| Crystal | Symmetry | System | Functional | Remark | Result |
|---|---|---|---|---|---|
| In2Ge2O7 | Fd-3m | Sb on Ge's site, in the growth that favours it most | ML-r2SCAN with HSE06 band edges | further charges may be stable | E_form (EF at midgap) -1.13 eV |
| Au(111) on TiAl-ended Ti3AlC(001) (antiperovskite structure) | - | - | ML-r2SCAN+rVV10 | this method failed a lab check | work of separation (WoS) 3.24 J/m^2 |
| Fd-3m ZrW2(110) on P31c Si3N4(10-10) | - | - | ML-r2SCAN+rVV10 | this method failed a lab check | work of interfacial separation 4.09 J/m^2 |
| Na₂La₂Ag(BO₃)₃ | Ima2 | migration of the boron vacancy, ion charge: 1, path: the easiest | ML-HSE06 on a learned potential's paths | - | migration energy 1.65 eV |
| InV₄Te₈ | F4̄3m | - | ML-r2SCAN | without LO-TO splitting | highest phonon wavenumber at q = 0 (without LO–TO splitting) 255 1/cm |
| Nb₅Fe₂Co₃B₅ | Imm2 | - | ML-r2SCAN | - | K0 253 GPa |
| Na4La10EuGe2S25 | P1 | at 300 K | ML-r2SCAN | - | phonon thermal conductivity of the isotopically pure crystal 1.11 W/mK |
| Zn₃Al₂Si₃P₈ | P4̄ | - | ML-r2SCAN | - | K0 92 GPa |
| Sm₃AgSnS₇ | P6₃ | - | ML-r2SCAN | without LO-TO splitting | highest phonon wavenumber at q = 0 (without LO–TO splitting) 389 1/cm |
| Ra₂Mn₂Sb₂O | P6₃/mmc | - | ML-r2SCAN+rVV10 and PBEsol+U | - | total (electronic + ionic) dielectric constant 16.3 |
| ordered Ba₃Si₀.₅Ge₀.₅N₄ | P4₂/mmc | - | ML-r2SCAN | - | heat of formation -0.84 eV atom⁻¹ |
| (101̄0)-oriented V₄AgC₃ surface | P6₃/mmc | - | ML-RPBE | - | energy of oxygen adsorption with the revised Perdew–Burke–Ernzerhof (RPBE) functional -1.44 eV |
| HfZnAs₂ | I4̄2d | pair of As_Zn and Zn_As antisite defects, charge: 0 | ML-r2SCAN | - | defect formation energy E_form of a closely spaced antisite pair 2.16 eV |
| Pr₂BC₂ | C2/m | - | ML-r2SCAN | - | resistivity ρ at 300 K 31.1 μΩ-cm |
| BiAl2S4 | P4/nnc | - | ML-r2SCAN+rVV10 | - | shear modulus of elasticity 23.1 GPa |
| La₂SiO₅ (101̄) [P2₁/c]/Pb₃O₄ (110) [Pbam] | - | - | ML-r2SCAN+rVV10 with HSE06 band edges | - | valence band discontinuity ΔEv (positive if higher in La₂SiO₅) -1.11 eV |
| Mg6Pd2Au | P-3m1 | - | ML-r2SCAN | - | plasma frequency ωp 6.78 eV |
| B₃GeCN₃ | Pm | - | ML-HSE06 | - | electronic part of the relative permittivity (εel) 5.08 |
| La₃Ni₂Zn₇ | R3̄m | - | ML-r2SCAN | - | estimated band gap Eg 0.00 eV |
| (001)-oriented Cs₂SiTe₃ surface | C2/m | - | ML-r2SCAN+rVV10 | - | VBM depth below vacuum 4.12 eV |
| Ba₄Li₂O₇ | P2₁/c | V_Li | ML-r2SCAN with HSE06 band edges | further charges may be stable | (−1/0) CTL above the VBM 0.98 eV |
| Sn₂MoO₇ | P2₁ | - | ML-r2SCAN | - | hole mass 4.8 m_0 |
| SrLa₂O₄ | P3m1 | - | ML-HSE06 | - | estimated band gap Eg 4.83 eV |
| CsHP₂O₆ | P1̄ | - | ML-r2SCAN | - | hole mass 19.0 m_0 |